These calculated values have been blurred a little, so none is exact

## polar orthorhombic HfO2, C on O's site next to C on O's site
approximate HSE06 results
remark: a level of C_O–C_O may be missing
depth of the +1/0 level below the CBM: 2.64 eV

## InGaZnO4 in P2/m, migration of interstitial Sn, ordered crystalline, charge +4
approximate r2SCAN results
remark: In r2SCAN a form with the displaced host atom further from the guest, or the host further rearranged, lies up to 0.9 eV below the lowest compact form
migration barrier (along [0 1 0]): 1.44 eV

## α-Al2O3, O_i defect with Ge substituting for Al as its nearest neighbour
approximate HSE06 results
binding energy of the neutral pair: 1.67 eV

## germanium, In_Ge-In_Ge pair
approximate HSE06 results
0/-1 transition level relative to the CBM (downward): 0.36 eV

## 4H-SiC, Ge at a site normally held by Si in the first coordination shell of the V_Si defect
approximate HSE06 results
remark: Ge_Si–v_Si(0) can rearrange into a lower defect; Ge_Si–v_Si can rearrange into a lower defect
ε(0/-1) referenced to the valence band edge: 1.06 eV

## w-AlN, nearest-neighbour pair of a single H interstitial and the Ti_Al substitutional defect
approximate HSE06 results
energy gain upon Ti_Al(+1) + H_i(-1) → Ti_Al–H_i(0): 1 eV

## Hf0.5Zr0.5O2 in hafnia's polar orthorhombic form, with Hf and Zr in alternate (001) planes, vacancy of O next to interstitial H
approximate HSE06 results
depth of the -2/-3 level below the CBM: 0.4 eV

## α-quartz SiO2, Mg on Si's site next to interstitial F
approximate HSE06 results
remark: Mg_Si–F_i(+1) can rearrange into a lower defect; the host may rearrange around Mg_Si–F_i(+1); Mg_Si–F_i(0) can rearrange into a lower defect; Mg_Si–F_i can rearrange into a lower defect
location of ε(+1/0) above the valence band edge: 0.79 eV